None of the values below was calculated or measured; each is a machine-learned estimate of what the named method would yield. Some random noise has been added.

For reference, the surrogate HSE06 pairing energy for neutral pair from neutral constituents (isolated defects minus complex) for Br incorporated on the N sublattice complexed with Se incorporated on the N sublattice (Br_N–Se_N) in wurtzite gallium nitride (P63mc) is -0.1 eV.
The binding energy (positive if they attract) (between neutral defects) obtained with surrogate HSE06 for the S_O-O_i associate in cubic yttrium(III) oxide (Ia-3) is about 0.8 eV.
In the case of the C-O pair (C_Ti–O_i) in antiferrodistortive O3SrTi, the binding energy (positive if they attract) (between neutral defects) from surrogate HSE06 is 0.25 eV.
As for a complex of a manganese interstitial defect and a vacancy on the oxygen sublattice in θ-alumina (C2/m, #12), the binding energy Eb for neutral defects (isolated defects minus complex) with surrogate HSE06 comes out at about 3.5 eV.
In the surrogate HSE06 description of the Cl-Ru pair (Cl(i)–Ru(i)) in aluminum nitride, the binding energy (> 0 is attractive) for neutral pair from neutral constituents is about 2.88 eV.
At the surrogate HSE06 level, the complex binding energy (neutral pair from neutral constituents, > 0 is attractive) for a vacancy of Ti next to interstitial Cl in tetragonal SrTiO3 (I4/mcm) is 4.0 eV.
For reference, the surrogate HSE06 binding energy for neutral defects (positive if bound) for interstitial Al next to interstitial H in MgO (Fm-3m) is 3.4 eV.
